Estimates for ideal, clean interfaces

crystal & theory & remark & result \\
\hline
I41/amd YSi2(001) on P63/mmc PtSn(10-11) & estimated r2SCAN+rVV10 & - & interface separation energy 2.8 J/m² \\
film of I4/mmm Pt$_2$Si (101) on Pm$\bar{3}$n W (111) & estimated r2SCAN+rVV10 & - & interface separation energy 5 J/m² \\
film of Imma BaAg$_2$ (121) on Cmcm NiB (010) & estimated r2SCAN+rVV10 & - & interface separation energy 2 J/m² \\
R-3m Bi(0001) on Cmc21 Bi2GeO5(100) & estimated r2SCAN+rVV10 & this method failed a lab check: work of separation & interface separation energy 0.3 J/m² \\
film of P6$_3$/mmc Ti$_2$GaC (0001) on Im$\bar{3}$m Ra (110) & estimated r2SCAN+rVV10 & - & interface separation energy 1.7 J/m² \\
P4/mmm NbIr(100) on Fm-3m VH2(110) & estimated r2SCAN+rVV10 & - & interface separation energy 3.7 J/m² \\
Pm-3m YPt3(110) on F-43m BeTe(110) & estimated r2SCAN+rVV10 & this method failed a lab check: work of separation & interface separation energy 2.2 J/m² \\
P63/mmc Hf(0001) on Fm-3m AgBr(111) & estimated r2SCAN+rVV10 & this method failed a lab check: work of separation & interface separation energy 2.2 J/m² \\
film of Pnma SrNbO$_3$ (010) on Pnnm In$_4$Se$_3$ (010) & estimated r2SCAN+rVV10 & this method failed a lab check: work of separation & interface separation energy 0.7 J/m² \\
Fm-3m ZrB12(110) on Pm-3m ThTe(110) & estimated r2SCAN+rVV10 & - & interface separation energy 3.4 J/m² \\
film of Cmce Ga (100) on P312 SrGeTeO$_6$ (11$\bar{2}$2) & estimated r2SCAN+rVV10 & this method failed a lab check: work of separation & interface separation energy 1.5 J/m² \\
Ni (001) in contact with ThO$_2$ (110) & estimated r2SCAN+rVV10 & this method failed a lab check: a work of adhesion's change between two substrates & work of interfacial separation per unit area 1.5 J/m² \\
Pm-3m SrHg(100) on I4/mmm Th2N2Te(102) & estimated r2SCAN+rVV10 & this method failed a lab check: work of separation & interface separation energy 0.9 J/m² \\
film of Pnma ZrGe (110) on Pm$\bar{3}$m LaMg (100) & estimated r2SCAN+rVV10 & - & interface separation energy 2.2 J/m² \\
film of Pnnm CrB$_4$ (100) on Im$\bar{3}$m Fe (100) & estimated r2SCAN+rVV10 & - & interface separation energy 6 J/m² \\
film of Fm$\bar{3}$m Co (100) on P2$_1$/c Ba$_2$TiO$_4$ (001) & estimated r2SCAN+rVV10 & this method failed a lab check: work of separation & interface separation energy 0.7 J/m² \\
film of Pnma Ca$_3$SiO (100) on C2/c SrGa$_4$O$_7$ (001) & estimated r2SCAN+rVV10 & - & interface separation energy 2.2 J/m² \\
film of Pnma ZrGe (001) on I4/mmm Ca$_4$As$_2$O (101) & estimated r2SCAN+rVV10 & this method failed a lab check: work of separation & interface separation energy 1.3 J/m² \\
film of P6$_3$/mmc Ru (0001) on Pbam Bi$_2$Al$_4$O$_9$ (010) & estimated r2SCAN+rVV10 & this method failed a lab check: work of separation & interface separation energy 0.7 J/m² \\
film of Fm$\bar{3}$m Th (100) on I4/mcm CuAl$_2$ (110) & estimated r2SCAN+rVV10 & - & interface separation energy 2.6 J/m² \\
film of Fm$\bar{3}$m TmN (100) on Pnma ScAlO$_3$ (100) & estimated r2SCAN+rVV10 & - & interface separation energy 1.3 J/m² \\
film of P4/mmm MnAl (201) on Pnma Pt$_3$Ge$_2$ (101) & estimated r2SCAN+rVV10 & - & interface separation energy 3.1 J/m² \\
film of Pnnm Ti$_2$Se (110) on Im$\bar{3}$m Nb (110) & estimated r2SCAN+rVV10 & - & interface separation energy 3.5 J/m² \\
film of Fm$\bar{3}$m Ni (100) on Fd$\bar{3}$m LaRh$_2$ (110) & estimated r2SCAN+rVV10 & - & interface separation energy 3.4 J/m² \\